Machine-learning estimates, not calculations

At the estimated r2SCAN+rVV10 level, VP (10-10) deposited on MgCu2 (100) shows a work of separation of 2.24 J/m². At the estimated r2SCAN+rVV10 level, MgB2 (10-10) deposited on RuB2 (100) shows a work of separation of 3.65 J/m². According to estimated r2SCAN+rVV10, P63/mmc Ti2AlC(0001) on I41/a SrMoO4(101) (remark: this method failed a lab check: work of separation) has a work of separation of 2.21 J/m². At the estimated r2SCAN+rVV10 level, Pm-3m Ni3Si(100) on Pm-3m FeNi3(100) shows a work of separation of 6.02 J/m². At the estimated r2SCAN+rVV10 level, Cr (100) deposited on Cs (100) shows a work of separation of 0.59 J/m². According to estimated r2SCAN+rVV10, I4/mcm Mo2B(101) on Pm-3m HfRu(110) has a work of separation of 4.78 J/m². At the estimated r2SCAN+rVV10 level, C2/m NbSb2(20-1) on F-43m NiMnSb(100) shows a work of separation of 2.16 J/m². At the estimated r2SCAN+rVV10 level, HfTe3 (001) deposited on NaCl (100) (remark: this method failed a lab check: work of separation) shows a work of separation of 0.25 J/m². At the estimated r2SCAN+rVV10 level, YNiBi (110) deposited on BeF2 (10-11) shows a work of separation of 0.99 J/m². According to estimated r2SCAN+rVV10, Fm-3m Be2C(111) on F-43m BN(100) has a work of separation of 3.18 J/m². At the estimated r2SCAN+rVV10 level, Pm-3m KMgF3(110) on R-3m BaSiF6(11-20) shows a work of separation of 0.46 J/m². At the estimated r2SCAN+rVV10 level, RbCl (100) deposited on ScN (100) shows a work of separation of 0.37 J/m². According to estimated r2SCAN+rVV10, Zr3Te (100) deposited on Cu2HgGeS4 (001) (remark: this method failed a lab check: work of separation) has a work of separation of 2.67 J/m². According to estimated r2SCAN+rVV10, C2/c GdNbO4(010) on P4/nmm TmOI(001) has a work of separation of 0.24 J/m². At the estimated r2SCAN+rVV10 level, P63/mmc Mg(10-11) on Pbcn W2C(101) shows a work of separation of 3.08 J/m². According to estimated r2SCAN+rVV10, Bi(0001) on ZnO(11−20) (wurtzite structure) (remark: this method failed a lab check: a work of adhesion's change between two substrates) has a work of separation of 0.53 J/m².